Estimates, from a fitted model

Columns: ML-estimated band gap [eV]; ML-estimated Debye temperature Θ_D [kelvin]
HGe3Ag2N3O3 is 2.73 317
La2Ge1.88Sn0.12Se7 is 1.56 208
ZnCr0.56Fe1.44O4 (Fd-3m) is 1.80 547
Ag1 Br2 I1 K2 is 3.42 145
Sb0.5Bi0.5SeI is 1.42 132
MoSe0.13Te1.87 is 0.92 213
In0.2Ga0.8Sb (F-43m) is 0.53 251
Ga2Ni0.95Zn0.05O4 is 3.92 548